Learned estimates of DFT results for known or invented materials

Calculations on cobalt substituting for zinc in kesterite Ag2Se4SiZn (in the growth that favours it most) with ML-r2SCAN+rVV10 with HSE06 band edges (remark: further charges may be stable) yield a formation energy E_f of the defect with charge 0 for a Fermi level at the top of the valence band of 0.07 eV.
Calculations on a gallium-on-aluminum antisite defect in ordered AgGa0.5Al0.5Se2 (space group I-4) (in the growth that favours it most) with ML-r2SCAN+rVV10 with HSE06 band edges (remark: further charges may be stable) yield a formation energy E_f of the defect with charge 0 for a Fermi level at the top of the valence band of -0.01 eV.
With ML-r2SCAN with HSE06 band edges, we obtain for carbon substituting for arsenic in silver thioarsenate (space group Pmn21) (in the growth that favours it most) (remark: further charges may be stable) a formation energy E_f of the defect with charge 0 for a Fermi level at the top of the valence band of 2.15 eV.
With ML-r2SCAN with HSE06 band edges, we obtain for boron substituting for silicon in ruthenium monosilicide (space group P213) (in the growth that favours it most) (remark: further charges may be stable) a formation energy E_f of the defect with charge 0 for a Fermi level at the top of the valence band of 1.62 eV.
Calculations on oxygen substituting for selenium in AsHfRbSe (space group R3m) (in the growth that favours it most) with ML-r2SCAN with HSE06 band edges (remark: further charges may be stable) yield a formation energy E_f of the defect with charge 0 for a Fermi level at the top of the valence band of 0.97 eV.
With ML-r2SCAN+rVV10 with HSE06 band edges, we obtain for In on Sc's site in ScInSe3 (space group Cmc21) (in the growth that favours it most) (remark: further charges may be stable) a formation energy E_f of the defect with charge 0 for a Fermi level at the top of the valence band of 0.07 eV.
Calculations on interstitial H in ZnMo2O7 (space group P21) (in the growth that favours it most) with ML-r2SCAN with HSE06 band edges (remark: further charges may be stable) yield a formation energy E_f of the defect with charge 0 for a Fermi level at the top of the valence band of 1.27 eV.
Calculations on a sodium-on-zinc antisite defect in Mg2Na2S6SeSiZn2 (space group Imm2) (in the growth that favours it most) with ML-r2SCAN with HSE06 band edges (remark: further charges may be stable) yield a formation energy E_f of the defect with charge 0 for a Fermi level at the top of the valence band of 1.25 eV.